# Properties predicted by machine learning for real and hypothetical materials (not first-principles results)

At the ML-r2SCAN meta-GGA level, TiZr2Pb3O9 (P3m1, No. 156) shows a CBM effective mass of 2.35 m_e. According to an ML model of a learned potential, amorphous Ge43Sb11Se46 has a density of 4.83 g/cc. At the ML-r²SCAN+rVV10 level, MoCrLa6As10 (P4212, No. 90) (remark: without LO-TO splitting) shows an ω_max(Γ) of 261 cm-1. According to ML-r²SCAN+rVV10 with HSE06 band edges, Pt2Si3(0001) on NiO(100) (remark: this method failed a lab check) has a Schottky barrier to the conduction band of 2.20 eV. At the ML-r²SCAN+rVV10 level, non-crystalline Ti-C (47 at.% C, balance Ti, 2.359 g/cc) (remark: a learned potential made the glass) shows a formation energy per atom of -0.43 eV/atom. At the ML-HSE06 hybrid DFT level, Cu on Mg's site in Mg2BrCl3 (R-3m) (remark: further charges may be stable) shows a (+/0) thermodynamic transition level above the valence band edge of 0.42 eV. At the ML-r2SCAN meta-GGA level, Zr3Pd on amorphous Al2O3 (remark: a learned potential made the glass) shows a rigid work of separation of 3.32 J m⁻². At the ML-r²SCAN+rVV10 with HSE06 band edges level, Ti(10-11) on BaSe(100) (remark: this method failed a lab check) shows a Schottky barrier to the conduction band of 0.10 eV. At the ML-r²SCAN with HSE06 band edges level, the point defect H(i) in Al3ScGe2Se7S (C2, No. 5) (Δμ at the growth limit of lowest defect ΔHf) (remark: further charges may be stable) shows a defect formation energy at mid-gap of 1.32 eV. According to ML-r²SCAN+rVV10, FeSi4P4 (P1, No. 1) has a hole effective mass of 2.24 m_e. At the ML-r2SCAN meta-GGA level, a dilute Au impurity in Sn (I41/amd, No. 141) shows a solution energy E_sol (elemental solute reference) of 0.14 eV. According to ML-HSE06 hybrid DFT, Co2Cs3Br8 (R-3m, No. 166) has an estimated band gap of 0.00 eV.